# Approximate values from a learned model for materials that may not exist (not simulated directly)

According to ML-r2SCAN, Mn2MoNi(331) in Fm-3m has a work function of 4.2 eV.

At the ML-RPBE level, Mg13Ni2(131) in P-1 shows a hydrogen adsorption energy calculated with the RPBE functional of -0.3 eV.